Estimates, from a fitted model

Columns: ML-estimated volume per atom [Å³ per atom]; ML-estimated Debye temperature [K]; ML-estimated heat conductivity [W/mK]; ML-estimated enthalpy of formation [eV atom⁻¹]; ML-estimated thermal expansion coefficient [10⁻⁶ K⁻¹]
ZnMnScCs2F9: 15.94, 310, 1.20, -3.34, 16
Be2Ca3Ge3H2O12 (P42/n, No. 86): 11.25, 500, 2.29, -2.52, 9
ZnNi(SCN)4: 18.59, 240, 2.54, 0.08, 16
Mn5H11Cl2O3V: 11.15, 370, 2.58, -0.83, 17
CdSbO3: 13.32, 360, 2.53, -1.48, 10
Fe-Sn-Pd compound Fe6Sn6Pd: 16.95, 310, 7.7, -0.10, 15
CrCuSe2O6 (Pnma, No. 62): 12.99, 340, 2.02, -1.23, 13
CoEuSeO: 18.56, 230, 2.49, -1.81, 13